Machine-learning estimates, not calculations

{"formula": "diamond cubic Si", "sg": "Fd-3m", "case": "one Na atom in an interstitial position adjacent to one Na atom in an interstitial position", "xc": "surrogate HSE06", "fixed-charge binding energy for Na_i(+1) + Na_i(+1) + 2 e⁻ → Na_i–Na_i(0) [eV]": -0.03}
{"formula": "monoclinic HfO2", "case": "Ba_Hf-Be_Hf pair", "xc": "estimated HSE06", "fixed-charge binding energy for Ba_Hf(-2) + Be_Hf(-2) → Ba_Hf–Be_Hf(-4) [eV]": 0.29}
{"formula": "wurtzite GaN", "sg": "P63mc", "case": "F_N-V_N complex", "xc": "surrogate HSE06", "binding energy for all-neutral constituents [eV]": 0.84}
{"formula": "3C-SiC", "sg": "F-43m", "case": "Bi on Si's site next to a vacancy of C", "xc": "surrogate HSE06", "pair binding energy at total charge +3 [eV]": 0.21}
{"formula": "alpha-Al2O3", "sg": "R-3c", "case": "complex of substitutional F on the O sublattice and Se in place of one O atom", "xc": "ML-estimated HSE06", "binding energy (positive if they attract) (F_O(+1) + Se_O(+1) → F_O–Se_O(+2)) [eV]": -0.1}
{"formula": "monoclinic Ga2O3", "case": "P substituting for Ga next to the K_i defect", "xc": "surrogate HSE06", "binding energy (Fermi level at the conduction band's bottom) [eV]": 0.33}
{"formula": "monoclinic ZrO2", "case": "nearest-neighbour pair of a single O interstitial and an extra Cu atom between lattice sites", "xc": "ML-predicted HSE06", "energy lowering upon pairing, Cu_i(-1) + O_i(-2) → Cu_i–O_i(-3) [eV]": 0.09}
{"formula": "rutile TiO2", "sg": "P42/mnm", "case": "single B atom replacing Ti and substitutional Nb on the Ti site on neighbouring sites", "xc": "ML-estimated HSE06", "neutral complex dissociation energy [eV]": 2.81}
{"formula": "Hf0.5Zr0.5O2 in hafnia's polar orthorhombic form, with Hf and Zr in alternate (001) planes", "case": "Si at a site normally held by Hf with the Li_i defect as its nearest neighbour", "xc": "surrogate HSE06", "binding energy (positive if they attract) (between neutral defects) [eV]": 1.27}
{"formula": "α-quartz SiO2", "case": "C-on-O substitution as a nearest neighbour of an interstitial O atom", "xc": "surrogate HSE06", "binding energy (positive if they attract) (Fermi level at mid-gap) [eV]": 4.55}
{"formula": "zinc-blende ZnSe", "sg": "F-43m", "case": "Si in place of one Zn atom beside a N atom occupying a Se site", "xc": "estimated HSE06", "equilibrium binding energy at the valence band's top [eV]": 1.34}
{"formula": "wurtzite AlN", "case": "Mg at a site normally held by Al as a nearest neighbour of K occupying one Al site", "xc": "ML-estimated HSE06", "binding energy of the neutral pair [eV]": 0.85}